Machine-learning estimates, not calculations

Task: estimate the estimated r2SCAN+rVV10 result for Pm-3m ScPt (110) on top of P-4m2 AlInAs2 (112) [zincblende (110)] (remark: this method failed a lab check: work of separation).
Answer: ideal work of separation 1.8 J/m2

Task: estimate the estimated r2SCAN+rVV10 result for C2/m CoGe(110) on Fm-3m Pt(100).
Answer: ideal work of separation 4.1 J/m2

Task: estimate the estimated r2SCAN+rVV10 result for P63mc PbI2 (0001) on top of P21/m PbTi3O7 (001).
Answer: ideal work of separation 0.3 J/m2

Task: estimate the estimated r2SCAN+rVV10 result for P4/mmm CuAu (110) on top of Pnma Pt2Ge3 (201).
Answer: ideal work of separation 2.4 J/m2

Q: What does estimated r2SCAN+rVV10 give for Pm-3m Cu3Au (110) on top of Fm-3m Ir (110)?
A: The ideal work of separation is 5.1 J/m2.

Task: estimate the estimated r2SCAN+rVV10 result for R-3m KLaS2(10-14) on I-42m Cu2CdGeTe4(001).
Answer: ideal work of separation 0.6 J/m2

Task: estimate the estimated r2SCAN+rVV10 result for I-42d ZnSiAs2(101) on F-43m BeTe(110).
Answer: ideal work of separation 0.6 J/m2

Q: What does estimated r2SCAN+rVV10 give for P4/mbm V3B2 (201) on top of Fm-3m Li3Sb (110) (remark: this method failed a lab check: work of separation)?
A: The ideal work of separation is 2 J/m2.

Q: What does estimated r2SCAN+rVV10 give for P63/mmc Lu (10-10) on top of R-3m SrCeN2 (10-14) (remark: this method failed a lab check: work of separation)?
A: The ideal work of separation is 1.9 J/m2.

Task: estimate the estimated r2SCAN+rVV10 result for Pnma LaRhO3(100) on Fm-3m Rb2S(110).
Answer: ideal work of separation 1.1 J/m2

Task: estimate the estimated r2SCAN+rVV10 result for I41md NbP (001) on top of P-4m2 AlInP2 (100) [zincblende (110)] (remark: this method failed a lab check: work of separation).
Answer: ideal work of separation 2.8 J/m2

Q: What does estimated r2SCAN+rVV10 give for I41md TaP(103) on F-43m BeTe(100) (remark: this method failed a lab check: work of separation)?
A: The ideal work of separation is 1.1 J/m2.

Q: What does estimated r2SCAN+rVV10 give for Im-3m W(100) on P63/mmc Ti3Al(0001)?
A: The ideal work of separation is 5.1 J/m2.

Task: estimate the estimated r2SCAN+rVV10 result for Fm-3m Rb2TeCl6 (110) on top of Ama2 Sr2SnS4 (100).
Answer: ideal work of separation 0.2 J/m2

Q: What does estimated r2SCAN+rVV10 give for the Ni (001)–MoO2 (−101) (tugarinovite type) interface (remark: this method has passed no lab check, and failed one on pairs that react)?
A: The ideal work of separation is 2.2 J/m2.

Q: What does estimated r2SCAN+rVV10 give for P63/mmc Ti(10-10) on Pmc21 AlInN2(100) [wurtzite (11-20)] (remark: this method failed a lab check: work of separation)?
A: The ideal work of separation is 4.1 J/m2.

Q: What does estimated r2SCAN+rVV10 give for Fm-3m PtIn2 (111) on top of Pna21 BeSiN2 (010) (remark: this method failed a lab check: work of separation)?
A: The ideal work of separation is 1.1 J/m2.

Q: What does estimated r2SCAN+rVV10 give for P63/mcm Zr5Si3 (0001) on top of P63/mmc PtSb (10-11)?
A: The ideal work of separation is 3.7 J/m2.

Q: What does estimated r2SCAN+rVV10 give for P-31m Ta2N(10-10) on Pm-3m NbRh3(111)?
A: The ideal work of separation is 4.7 J/m2.

Task: estimate the estimated r2SCAN+rVV10 result for R-3m Y2C (10-14) on top of P-1 HfZrO4 (001) [baddeleyite (001)] (remark: this method failed a lab check: work of separation).
Answer: ideal work of separation 2.6 J/m2

Q: What does estimated r2SCAN+rVV10 give for Fm-3m LaSe(100) on P42/mnm RuO2(110)?
A: The ideal work of separation is 3.4 J/m2.

Q: What does estimated r2SCAN+rVV10 give for Fm-3m HfN (100) on top of P21 HfZrO4 (001) [ferroelectric hafnia (100)] (remark: this method failed a lab check: work of separation)?
A: The ideal work of separation is 2.1 J/m2.

Q: What does estimated r2SCAN+rVV10 give for I41/amd YPO4(100) on P42/nmc HfO2(101)?
A: The ideal work of separation is 1.7 J/m2.

Q: What does estimated r2SCAN+rVV10 give for Fd-3m NdMg2 (111) on top of P6/mmm FeSn (0001)?
A: The ideal work of separation is 2.7 J/m2.

Task: estimate the estimated r2SCAN+rVV10 result for Pnma TiSi(001) on Pm-3m HoTl(110).
Answer: ideal work of separation 2.3 J/m2

Q: What does estimated r2SCAN+rVV10 give for Pm-3n Mo3Ge (100) on top of P6222 NbGe2 (10-10)?
A: The ideal work of separation is 4.1 J/m2.

Q: What does estimated r2SCAN+rVV10 give for I4/mcm RbN3(112) on Pbca PdSe2(001)?
A: The ideal work of separation is 0.3 J/m2.

Task: estimate the estimated r2SCAN+rVV10 result for R-3 TiNb3O6 (10-11) on top of Fm-3m Na2O (110).
Answer: ideal work of separation 2.3 J/m2

Q: What does estimated r2SCAN+rVV10 give for I4/mmm In (101) on top of Fm-3m TiN (100)?
A: The ideal work of separation is 1 J/m2.

Q: What does estimated r2SCAN+rVV10 give for P3121 IrGe4 (0001) on top of Fm-3m Co2MnSi (111)?
A: The ideal work of separation is 3.7 J/m2.

Q: What does estimated r2SCAN+rVV10 give for Pa-3 PdAs2 (110) on top of Pnnm PtGe2 (010)?
A: The ideal work of separation is 1.9 J/m2.

Task: estimate the estimated r2SCAN+rVV10 result for P21/c Co2Al9 (001) on top of Pm-3m ErMg (100).
Answer: ideal work of separation 3 J/m2